Estimates, from a fitted model

Columns: ML-estimated band-gap energy [eV]; ML-estimated Debye temperature [kelvins]; ML-estimated room-temperature thermal conductivity [W/(m K)]; ML-estimated heat of formation [eV atom⁻¹]
CaZnSeO: 3.5 315 3.04 -2.05
AgBi6C16F2H22N2: 1.9 190 1.53 0.01
Pb0.7Sr0.3Se: 1.1 191 0.89 -1.01
SiAg2Te3: 0.9 152 0.408 -0.13
Sr1.96Ba0.04Fe2O5: 2.0 432 4.99 -2.43
NaAl0.25B0.75Si2O6: 7.6 659 2.92 -2.99
Rb2SnBr5.8I0.2: 2.6 126 0.54 -1.42
YbHo0.03Ce0.97S3: 1.3 275 1.14 -2.30
GdAg5GeSe4S2: 1.4 177 0.269 -0.59
YbGd2FO4: 3.7 369 2.91 -3.90
trigonal CaMg1.01Sr0.99N2 (P-3m1, #164): 2.6 464 3.46 -0.94
cubic Ag3SBr0.3I0.7 (Pm-3m, #221): 1.0 140 0.248 -0.20
Mn2Sb1.6Bi0.4O7: 2.5 477 3.45 -1.83
Ag0.25Li0.75DyTe2: 1.4 191 0.86 -1.37
MgAlBSe4: 3.2 267 2.15 -0.88
Gd0.8Ho0.2F3: 8.5 345 2.89 -4.36